Rough figures, taken from calculations and perturbed at random.

Approximate PBE0 predicts the binding energy (positive if they attract) (Mg_In(-1) + F_i(0) → Mg_In–F_i(-1)) for Mg on In's site next to interstitial F in bixbyite In2O3 (Ia-3) (remark: Mg_In–F_i can rearrange into a lower defect; F_i can rearrange into a lower defect) to be 0.3 eV.
Modelling As_Ge–N_O in rutile GeO2 (P4_2/mnm) (remark: As_Ge–N_O(+6) may not be converged; the host may rearrange around As_Ge–N_O(+6); N_O(+5) can rearrange into a lower defect; N_O(+5) may not be converged; the host may rearrange around N_O(+5)) with approximate PBE0, one finds that the binding energy (positive if they attract) (As_Ge(+1) + N_O(+5) → As_Ge–N_O(+6)) is about -0.81 eV.
Using approximate r2SCAN, we find that the binding energy (positive if they attract) (Ga_Al(-2) + Ti_Al(-1) → Ga_Al–Ti_Al(-3)) for Ga_Al–Ti_Al in α-Al2O3 (R-3c) (remark: some electrons of Ga_Al(-2) may be the host's own) is about 0.05 eV.
The approximate HSE06 binding energy (positive if they attract) (Fermi level at mid-gap) for Be on Al's site next to a vacancy of Al in zinc-blende AlAs (F-43m) (remark: Be_Al–v_Al can rearrange into a lower defect; v_Al can rearrange into a lower defect) is about 0.0 eV.
Question: For Si_Al–H_i in α-Al2O3 (R-3c), what is the binding energy (positive if they attract) (Si_Al(+1) + H_i(-1) → Si_Al–H_i(0)) in approximate HSE06? Answer: 0.70 eV.
According to approximate r2SCAN, the binding energy (positive if they attract) (Mg_Si(-1) + Mg_Si(0) → Mg_Si–Mg_Si(-1)) for Mg_Si–Mg_Si in beta-Si3N4 (P6_3/m) (remark: the host may rearrange around Mg_Si–Mg_Si(-1)) equals 0.4 eV.
The approximate HSE06 result for the binding energy (positive if they attract) (As_Si(+1) + Ti_Si(0) → As_Si–Ti_Si(+1)) of As_Si–Ti_Si in 4H-SiC is about -0.2 eV.
The value we adopt for the approximate r2SCAN binding energy (positive if they attract) (N_O(+1) + N_O(+1) → N_O–N_O(+2)) of N on O's site next to N on O's site in monoclinic ZrO2 (P21/c) is 3.42 eV.
Going by approximate HSE06, the binding energy (positive if they attract) (Fermi level at mid-gap) for N_i–N_i in Si-I should be about 3.8 eV.
In approximate r2SCAN, the binding energy (positive if they attract) (Sn_Ge(0) + O_i(0) → Sn_Ge–O_i(0)) associated with Sn_Ge–O_i in zinc-blende SiGe (ordered arrangement of the alloy atoms) (remark: Sn_Ge–O_i(0) can rearrange into a lower defect; Sn_Ge(0) can rearrange into a lower defect) is -0.26 eV.
As for Zr on La's site next to a vacancy of La in hexagonal La2O3 (P-3m1), the binding energy (positive if they attract) (Zr_La(+1) + v_La(-3) → Zr_La–v_La(-2)) with approximate r2SCAN comes out at about 0.5 eV.
Result for Ca_Al–Hf_Al in alpha-Al2O3, approximate r2SCAN level, binding energy (positive if they attract) (Ca_Al(-1) + Hf_Al(-1) → Ca_Al–Hf_Al(-2)): 0.38 eV.
The binding energy (positive if they attract) (Ga_Si(-1) + S_O(0) → Ga_Si–S_O(-1)) for Ga_Si–S_O in α-quartz SiO2, according to approximate r2SCAN, is 0.8 eV.
